# Learned estimates of DFT results for known or invented materials

We ran ML-HSE06 on C$_6$H$_{12}$MnO$_{14}$Se$_2$ (P-1) and found that its estimated VBM–CBM gap is 3.63 eV.

We ran ML-HSE06 on HfRb$_4$S$_4$ (P4$_2$/m) and found that its estimated VBM–CBM gap is 3.92 eV.

We ran ML-evGW0 on Sn$_2$Sr$_3$O$_7$ (I4/mmm) and found that its estimated VBM–CBM gap is 4.85 eV.

We ran ML-GW (G0W0@r²SCAN) on Ca$_5$Si$_3$Ge$_2$Te$_4$O$_6$ (P-1) and found that its estimated VBM–CBM gap is 2.10 eV.

We ran ML-HSE06 on Pd$_3$Mn$_4$HfO$_{16}$ (P4$_2$/m) and found that its estimated VBM–CBM gap is 2.34 eV.

When In$_2$Ba$_4$Te$_2$Se$_5$ (P4/mbm) is calculated with ML-HSE06, the estimated VBM–CBM gap is 2.72 eV.

When GaSr$_3$P$_3$ (Cmce) is calculated with ML-G0W0 with spin-orbit coupling, the estimated VBM–CBM gap is 1.70 eV.

When Al$_2$AuAgSe$_4$ (I-4) is calculated with ML-HSE06, the estimated VBM–CBM gap is 1.68 eV.

When Si$_3$O$_3$N$_2$ (Cmc2$_1$) is calculated with ML-HSE06, the estimated VBM–CBM gap is 6.62 eV.

When triclinic BiPtSbO6 (P-1) is calculated with ML-HSE06, the estimated VBM–CBM gap is 2.68 eV.

When NbLuO$_3$ (Pnma) is calculated with ML-HSE06, the estimated VBM–CBM gap is 1.57 eV.

When Zr$_5$Ge$_3$Se$_3$S$_9$ (Cm) is calculated with ML-HSE06, the estimated VBM–CBM gap is 0.21 eV.

We ran ML-HSE06 on Mn$_3$Rb$_2$O$_4$ (P2$_1$/c) and found that its estimated VBM–CBM gap is 2.41 eV.

When Zn$_8$Cd$_{15}$CaSe$_{16}$S$_8$ (P1) is calculated with ML-HSEsol, the estimated VBM–CBM gap is 1.97 eV.

We ran ML-HSE06 on Cu$_{15}$O$_8$ (R-3m) and found that its estimated VBM–CBM gap is 0.68 eV.

When Li2CaFeF7 (Imma) is calculated with ML-HSE06, the estimated VBM–CBM gap is 4.99 eV.